Neural-network predictions (not calculations).

Calculations on R-3 CaMgC<sub>2</sub>O<sub>6</sub>(10-11) on I-43d Sc<sub>4</sub>C<sub>3</sub>(100) with ML-r²SCAN+rVV10 (remark: this method failed a lab check) yield an interface separation energy of 1.3 J/m². With an ML model of a learned potential, we obtain for amorphous Si45Sr29Sc26 oxide a specific mass of 3.4 g cm⁻³. Calculations on CrPd<sub>9</sub>Tc<sub>2</sub> in P4/mmm with ML-DFT (r2SCAN) yield an estimated band gap of 0.0 eV. Calculations on an Al-on-N antisite defect in β-Al<sub>2</sub>Ca<sub>3</sub>N<sub>4</sub> with ML-hybrid DFT (HSE06) (remark: further charges may be stable) yield a (0/−) level relative to the valence band maximum of 2.5 eV. With ML-r²SCAN with hybrid band edges, we obtain for the amorphous Zr<sub>0.9</sub>B<sub>0.1</sub>O<sub>1.95</sub>/GaN interface (remark: a learned potential made the glass; this method failed a lab check) a conduction band offset (Zr<sub>0.9</sub>B<sub>0.1</sub>O<sub>1.95</sub> relative to GaN) of 1.4 eV. Calculations on R-3m PtTe(0001) on C2/c BiVO4(010) with ML-r²SCAN+rVV10 (remark: this method failed a lab check) yield an interface separation energy of 0.4 J/m². With ML-DFT (r2SCAN), we obtain for the (110) Al<sub>2</sub>IrSi surface in Fm-3m a surface energy per unit area of 0.8 J/m². Calculations on the (13-1) surface of Fe7Ge in C2/m with ML-DFT (r2SCAN) yield a WF of 4.6 eV. Calculations on Au(111) on a ThO<sub>2</sub>(110) substrate with ML-r²SCAN+rVV10 (remark: this method failed a lab check) yield a work of interfacial separation per unit area of 0.8 J/m². Calculations on Bi<sub>2</sub>LiMo<sub>4</sub>O<sub>16</sub>Rb in C2/c with ML-DFT (r2SCAN) yield a bulk modulus B<sub>0</sub> of 53 GPa. Calculations on amorphous Si<sub>0.51</sub>Al<sub>0.39</sub>Ca<sub>0.1</sub>O<sub>1.705</sub> with ML-r²SCAN+rVV10 (remark: a learned potential made the glass) yield a gravimetric density of 2.6 g cm⁻³. With ML-RPBE, we obtain for the (101) Ag<sub>14</sub>Au<sub>2</sub>Cu<sub>21</sub>Pd<sub>5</sub>Pt<sub>2</sub> surface in Pmmm a surface energy per unit area of 0.9 J/m².